Surrogate-model predictions

surrogate r2SCAN+rVV10 run on Mo2B(211) deposited on Tc(0001) finished: separation work = 5.27 J/m^2
surrogate r2SCAN+rVV10 run on P-3m1 Sc2C(01-11) on P63/mmc Ho(0001) finished: separation work = 2.39 J/m^2
surrogate r2SCAN+rVV10 run on ScSb(100) deposited on AuSn(10-11) finished: separation work = 1.19 J/m^2
surrogate r2SCAN+rVV10 run on R-3m PtCoO2(01-12) on F-43m GaP(110) (remark: this method failed a lab check: work of separation) finished: separation work = 1.19 J/m^2
surrogate r2SCAN+rVV10 run on Pnma NiGe(011) on Fm-3m ScSb(100) finished: separation work = 1.17 J/m^2
surrogate r2SCAN+rVV10 run on ZrSi2(001) deposited on Ba2NF(0001) (remark: this method failed a lab check: work of separation) finished: separation work = 0.94 J/m^2
surrogate r2SCAN+rVV10 run on Pm-3m LaZn(110) on P63/mcm Ti5Si3(10-10) finished: separation work = 2.85 J/m^2
surrogate r2SCAN+rVV10 run on Im-3m W(110) on P-62m CaP(10-10) (remark: this method failed a lab check: work of separation) finished: separation work = 2.85 J/m^2
surrogate r2SCAN+rVV10 run on Imma BaAg2(011) on P-62m Pt2Ge(11-21) finished: separation work = 1.93 J/m^2
surrogate r2SCAN+rVV10 run on Al(111) deposited on wurtzite-structured ZnO(11−20) (remark: this method failed a lab check: a work of adhesion's change between two substrates) finished: ideal work of separation (W_sep) = 1.65 J/m^2
surrogate r2SCAN+rVV10 run on P63/mmc PtSb(10-10) on Pnnm CrB4(100) finished: separation work = 2.91 J/m^2
surrogate r2SCAN+rVV10 run on Na(110) deposited on GaAs(110) (remark: this method failed a lab check: work of separation) finished: separation work = 1.05 J/m^2
surrogate r2SCAN+rVV10 run on Cr(110) deposited on Mg(10-10) finished: separation work = 2.44 J/m^2
surrogate r2SCAN+rVV10 run on BeTe(110) deposited on monoclinic Al2O3(100) finished: separation work = 0.27 J/m^2
surrogate r2SCAN+rVV10 run on TiAl3(001) deposited on RbN3(001) (remark: this method failed a lab check: work of separation) finished: separation work = 1.36 J/m^2
surrogate r2SCAN+rVV10 run on Pb2OClF(010) deposited on BaZnF4(010) finished: separation work = 0.26 J/m^2
surrogate r2SCAN+rVV10 run on K2O(110) deposited on As2Se3(010) finished: separation work = 0.55 J/m^2
surrogate r2SCAN+rVV10 run on A15 W(100) deposited on HfB12(110) finished: separation work = 6.06 J/m^2
surrogate r2SCAN+rVV10 run on Pm-3m NdCd(100) on R-3m NaInSe2(01-12) (remark: this method failed a lab check: work of separation) finished: separation work = 2.13 J/m^2
surrogate r2SCAN+rVV10 run on Sb2TeSe2(0001) deposited on SnF3(111) finished: separation work = 0.18 J/m^2
surrogate r2SCAN+rVV10 run on Nb4O5(201) deposited on ScVO4(100) (remark: this method failed a lab check: work of separation) finished: separation work = 1.73 J/m^2
surrogate r2SCAN+rVV10 run on P3121 AlPO4(10-10) on Pnnm FeSe2(010) finished: separation work = 0.68 J/m^2
surrogate r2SCAN+rVV10 run on Ir3Ge7(110) deposited on TaS2(0001) finished: separation work = 1.13 J/m^2
surrogate r2SCAN+rVV10 run on P213 PtAl(110) on I-4 Ni3P(110) finished: separation work = 2.72 J/m^2